Properties predicted by machine learning for materials that may not exist (not simulated directly):

1. cadmium silicon phosphide chalcopyrite(110) surface, from the bulk band edges: ML-HSE06 ionization potential (IP) 5.8 eV
2. selenium (Se) (R-3), (10-11) facet, from the bulk band edges: ML-HSE06 ionization potential (IP) 5.6 eV